Estimated by a model fitted to DFT

crystal, symmetry, case, functional, remark, result
4H-SiC, P63mc, V_Si vacancy beside a Si_C substitution, ML-predicted HSE06, -, binding energy (positive if they attract) (Si_C(0) + v_Si(0) → Si_C–v_Si(0)) 2.62 eV
alpha-quartz SiO2, -, nearest-neighbor pair of a Li atom at an interstitial site and an Y_Si substitution, surrogate HSE06, -, pair binding energy for a Fermi level at mid-gap 1.51 eV
monoclinic ZrO2, -, Si on Zr's site next to interstitial Be, ML-estimated HSE06, shallow levels aren't counted, 0/-1 charge-state transition energy above the VBM 4.98 eV
monoclinic HfO2, -, nearest-neighbor pair of a Cr interstitial and Zr in place of one Hf atom, ML-predicted HSE06, shallow levels aren't counted, position of the +2/+1 level above the VBM 2.78 eV
HfZrO4, Pc, "interstitial Cu and a vacancy left by a missing O atom on neighbouring sites, an ordered alloy", ML-HSE06, -, energy released by the reaction v_O(-1) + Cu_i(-1) → v_O–Cu_i(-2) 1.29 eV
LaAlO3, -, "interstitial Pt atom in charge state +1, rhombohedral", estimated r2SCAN, -, energy barrier for diffusion (excluding formation) 1.8 eV
CuAu-type InGaAs2, -, "complex of Sb in place of one In atom and a Sn atom occupying a Ga site, an ordered alloy", ML-estimated HSE06, -, binding energy (positive if they attract) (Sb_In(+2) + Sn_Ga(+1) → Sb_In–Sn_Ga(+3)) -0.57 eV
"crystalline InGaZnO4, with Ga and Zn ordered in rows", -, B-on-Ga substitution and a single W atom replacing In side by side, surrogate HSE06, -, equilibrium binding energy at the valence band's top 0.01 eV
h-BN, P63/mmc, Ta on B's site next to Y on B's site, ML-estimated HSE06, shallow levels aren't counted, +1/0 charge-state transition energy above the VBM 3.24 eV
wurtzite GaN, P63mc, zirconium substituting for gallium paired with a beryllium atom at an interstitial site, surrogate HSE06, -, binding energy associated with Zr_Ga(+1) + Be_i(+2) → Zr_Ga–Be_i(+3) -0.85 eV
α-Al2O3, -, Ta on the Al site beside a Sr_Al substitution, estimated HSE06, -, "energy lowering upon pairing, Sr_Al(+1) + Ta_Al(+2) → Sr_Al–Ta_Al(+3) -0.06 eV"
CaF2, -, "mobile interstitial Te in charge state +6, fluorite-type", surrogate r2SCAN, -, energy barrier for diffusion (excluding formation) 3.34 eV
zincite (ZnO), -, Ga_Zn substitution next to a Sn_Zn substitution, estimated HSE06, -, binding energy (positive if they attract) (Ga_Zn(+1) + Sn_Zn(+2) → Ga_Zn–Sn_Zn(+3)) -0.85 eV
cubic Sc2O3, Ia-3, one Ga atom in place of a host O atom immediately neighbouring I at a site normally held by O, surrogate HSE06, -, "energy lowering upon pairing, Ga_O(-3) + I_O(-1) → Ga_O–I_O(-4) 0.63 eV"
silicon, -, hydrogen interstitial next to a sodium interstitial, surrogate HSE06, -, binding energy associated with H_i(-1) + Na_i(+1) → H_i–Na_i(0) 1 eV
bixbyite In2O3, -, interstitial C in the first coordination shell of the C-on-In substitution, surrogate HSE06, shallow levels aren't counted, +3/+1 level relative to the VBM 2.16 eV